According to ML-r2SCAN+rVV10, the triclinic BeZr₄Nb₂I₁₂(101) surface (space group P1̄) has a surface energy of 0.19 J/m2.

According to ML-r²SCAN, the rhombohedral MgV₂C₃(0001) surface (space group R3m) has a surface energy of 1.32 J/m2.

At the ML-r2SCAN+rVV10 level, the monoclinic Ba₈Pd₂PtIn(111̄) surface (space group P2/m) shows a surface energy of 0.44 J/m2.

According to ML-r²SCAN, the rhombohedral ZnBe₄PoTe₄(112̄0) surface (space group R3m) has a surface energy of 0.37 J/m2.